Estimates, from a fitted model

For each compound: ML-estimated volume per atom [Å³ per atom]; ML-estimated total thermal conductivity [W/(m K)]; ML-estimated melting point [K]
H3BSiO7Se, 9.97 2.4 710
Ag₂Ba₂B₁₀H₂S₁₉, 20.2 1.3 810
NaDyTa₂H₄CO₇, 11.10 1.4 1100
Gd3Cu8Ge4, 16.19 15 1400
ScAg3Br6, 27.4 0.33 740
KH₄CPO₃, 11.51 1.3 670
Na2MgMnP3NO9, 11.70 1.9 1200
CoTe₂O₅Br, 16.55 1.7 940
PdRbSeCl₆, 27.3 0.9 570
Mn₂LiAs₂HO₉ (P2₁/m, No. 11), 11.18 2.4 1100
hafnium pyroarsenate (HfAs₂O₇), 14.56 5.8 1600
GaNiCCl4O, 23.5 1.8 580
CoGeS₂, 17.25 4.4 1000
NbSiCo, 13.44 11 2100
EuLiBr₃, 28.0 0.8 850
Cu8AlAu3O4, 13.23 1.5 1300
InAs₀.₇₅P₀.₂₅, 27.2 12 1200
InCuTe₃O₈, 14.61 1.6 1000
ZnAsS₂O₈, 12.96 1.8 780
Bi₂Sb₄Pb, 31.6 9 630
AlYb, 24.2 21 1300
CeGeO4, 12.67 8.0 1800
LaZr2H4SO8, 11.69 1.4 1200
Al₂RbP₂H₅O₁₁, 10.13 1.9 950